Machine-learning estimates, not calculations

Calculations on the nitrogen–lutetium complex (N_{i}–Lu_{Hf}) in baddeleyite-type hafnium oxide with ML-hybrid DFT (HSE06) yield a binding energy for Fermi level at the host's own trapped hole's level (energy released on pairing) of 0.6 eV.